compound; symmetry; system; method; remark; result
GeS10Sb4Sr2; P4_2/mbc; at 300 kelvin; ML-r2SCAN+rVV10; -; isotopically pure lattice thermal conductivity 0.70 W/(m K)
Li14O14Pb3Rb2; Immm; Tb_Li; ML-r2SCAN with HSE06 band edges; "further charges may be stable; 4f levels left out"; transition level above valence band (+1/0) 2.86 eV
AgInS4Zr; Imma; -; ML-r2SCAN meta-GGA; -; hole mass 0.80 m_e
interface between PdCu3 and AlN(0001); -; -; ML-r2SCAN meta-GGA; -; interface energy 2.01 J/m²